ML estimates for real and hypothetical materials (not first-principles results)

crystal, space group, functional, result
orthorhombic Rb2CdAg8Br12, #63, ML-HSE06 hybrid DFT, ε_inf 3.97
orthorhombic strontium selenate, #62, ML-r2SCAN meta-GGA, r2SCAN high-frequency relative permittivity 2.86
monoclinic Al5As3Te3, #8, ML-r2SCAN meta-GGA, r2SCAN high-frequency relative permittivity 7.99
rhombohedral Ca3MoO6, #146, ML-r2SCAN meta-GGA, r2SCAN high-frequency relative permittivity 4.16
Na15LiRh8F48, P3, ML-r2SCAN meta-GGA, r2SCAN high-frequency relative permittivity 2.62
Na2SnGeI3Cl3, R3, ML-r2SCAN meta-GGA, r2SCAN high-frequency relative permittivity 4.32
YCrTeO6, P-31c, ML-HSE06 hybrid DFT, ε_inf 3.80
Ag4Li5(BO3)3, Pc, ML-HSE06 hybrid DFT, ε_inf 3.38
monoclinic BaSn2O5, #15, ML-HSE06 hybrid DFT, ε_inf 3.72
rhombohedral Rb8Cd2SBr16, #167, ML-HSE06 hybrid DFT, ε_inf 3.15
orthorhombic ZnGaCoF6, #74, ML-HSE06 hybrid DFT, ε_inf 2.23
orthorhombic CaScAgTe3, #71, ML-r2SCAN and r2SCAN+rVV10, ε_inf 10.3